A fitted model's guesses for real and hypothetical materials (not first-principles results):

With ML-r2SCAN with HSE06 band edges, we obtain for Ti on Al's site in SrAl2S4 in Fddd (remark: further charges may be stable) a (0/1-) thermodynamic transition level above the valence band edge of 3.91 eV.
Calculations on a-Ge33.9O62.8N3.3 with ML-r2SCAN+rVV10 (remark: a learned potential made the glass) yield a mass per unit volume of 3.74 g/cm³.